{"formula": "Mg4La3", "sg": "I4/mmm", "xc": "ML-r2SCAN meta-GGA", "predicted bandgap [eV]": 0.00}